Predictions of a model fitted to DFT for real and hypothetical materials

Q: What does ML-r2SCAN+rVV10 give for GaBiP (space group Cc, monoclinic)?
A: The imaginary dielectric function ε2 (interband only) at 1.25 eV is 8.

Task: estimate the ML-r2SCAN+rVV10 result for SnSiTe (space group P4/nmm, tetragonal).
Answer: imaginary dielectric function ε2 (interband only) at 1.25 eV 24

Task: estimate the ML-r2SCAN result for Ni9AlPt2 (space group P4/mmm, tetragonal).
Answer: imaginary dielectric function ε2 (interband only) at 1.25 eV 38

Q: What does ML-r2SCAN give for VTi8 (space group I4/mmm, tetragonal)?
A: The imaginary dielectric function ε2 (interband only) at 1.25 eV is 26.

Task: estimate the ML-r2SCAN result for MgZn4CoNi12Au2 (space group P4, tetragonal).
Answer: imaginary dielectric function ε2 (interband only) at 1.25 eV 36

Q: What does ML-r2SCAN give for ZrRuPt (space group Cmcm)?
A: The imaginary dielectric function ε2 (interband only) at 1.25 eV is 31.

Q: What does ML-r2SCAN give for VMoPd9Au (space group Cmc21)?
A: The imaginary dielectric function ε2 (interband only) at 1.25 eV is 59.

Task: estimate the ML-r2SCAN result for Mg3Sc3Mn2Pd8 (space group Pmma, orthorhombic).
Answer: imaginary dielectric function ε2 (interband only) at 1.25 eV 23

Task: estimate the ML-r2SCAN result for LiMn2Al4Co (space group P-31m, trigonal).
Answer: imaginary dielectric function ε2 (interband only) at 1.25 eV 23

Q: What does ML-r2SCAN give for Sc5Ru4Cu (space group P4/mmm)?
A: The imaginary dielectric function ε2 (interband only) at 1.25 eV is 10.

Q: What does ML-r2SCAN give for La7Sn3P2 (space group Cmmm, orthorhombic)?
A: The imaginary dielectric function ε2 (interband only) at 1.25 eV is 18.

Task: estimate the ML-r2SCAN result for Mg4NiRh3 (space group R-3m, rhombohedral).
Answer: imaginary dielectric function ε2 (interband only) at 1.25 eV 17

Q: What does ML-r2SCAN give for SrAu2Fe2 (space group I4/mmm, tetragonal)?
A: The imaginary dielectric function ε2 (interband only) at 1.25 eV is 25.

Task: estimate the ML-r2SCAN result for Ti3Pd4Sn4 (space group Immm, orthorhombic).
Answer: imaginary dielectric function ε2 (interband only) at 1.25 eV 32

Task: estimate the ML-r2SCAN result for Sc18Al3Ge7Ir21 (space group P4/mmm, tetragonal).
Answer: imaginary dielectric function ε2 (interband only) at 1.25 eV 29

Task: estimate the ML-r2SCAN result for Sc3Au2Sn (space group Cmmm, orthorhombic).
Answer: imaginary dielectric function ε2 (interband only) at 1.25 eV 17

Task: estimate the ML-r2SCAN result for BaRuAs2 (space group Fmm2, orthorhombic).
Answer: imaginary dielectric function ε2 (interband only) at 1.25 eV 14

Task: estimate the ML-r2SCAN result for Ba2Rh2In (space group C2/c, monoclinic).
Answer: imaginary dielectric function ε2 (interband only) at 1.25 eV 23

Task: estimate the ML-r2SCAN result for Ba4Sr12Al4FeRu3 (space group P2_1/c, monoclinic).
Answer: imaginary dielectric function ε2 (interband only) at 1.25 eV 19

Task: estimate the ML-r2SCAN result for La2Ni3AlNb4 (space group P-4m2, tetragonal).
Answer: imaginary dielectric function ε2 (interband only) at 1.25 eV 37

Q: What does ML-r2SCAN give for La4GeIr2 (space group Cmcm, orthorhombic)?
A: The imaginary dielectric function ε2 (interband only) at 1.25 eV is 25.

Task: estimate the ML-r2SCAN result for Na3MgTl4 (space group I4/mmm, tetragonal).
Answer: imaginary dielectric function ε2 (interband only) at 1.25 eV 30

Task: estimate the ML-r2SCAN result for CaZn3Si2 (space group C2/m).
Answer: imaginary dielectric function ε2 (interband only) at 1.25 eV 23

Q: What does ML-r2SCAN give for Er6Pd13Zn4 (space group R-3m)?
A: The imaginary dielectric function ε2 (interband only) at 1.25 eV is 29.